According to ML-r²SCAN+rVV10, a dilute Ru dopant in P in P6_3/mmc has a solution energy E_sol (elemental solute reference) of 0.53 eV.